Output of a DFT surrogate for known or invented materials (not simulated directly)

ML-DFT-HSE06 run on YGa2S4 (space group R-3m, No. 166) finished: estimated band gap = 0.00 eV
ML-HSEsol run on Cs5Ba3Ca2P5 (space group Cmcm) finished: estimated band gap = 1.53 eV